Estimates, from a fitted model

Columns: ML-estimated highest phonon frequency [cm⁻¹]; ML-estimated Debye temperature [K]
Mo1.23Ti0.77Se4: 350 232
BBr2C7F2H3N3: 3400 207
orthorhombic Y2Al4O9 (Pbam): 870 738
LiAsN2: 870 621
Br4Na2Pd: 260 160
Ti0.63Nb0.37N: 570 715
Cs6InPt3I3Cl18: 330 128
Ti(WO4)2: 1000 336
SrH4Ca2(ClO2)2: 2800 342
Cs3AgS2 (Ibam): 280 117
orthorhombic GaSBr (Pmmn): 420 187
Er4Au2O9 (Pbam): 660 336
NaFe0.55Ti1.45O4: 780 531
Ba1.9Sr0.1CrO4: 760 313
Na6CdF8: 360 405
K6Hg0.95Cd0.05S4: 270 203
RbAuGa2: 220 173
Cs9P5H6O20: 2100 210
Ba0.27Pb0.73S: 230 194
cubic Fe2Ir2O7 (Fd-3m): 720 453
Ba2SrSb6: 170 181
Sr3Al4Ge3H6: 1400 365
SrSb2S2IF3: 450 192
Er3Li3W2S6O30: 1300 363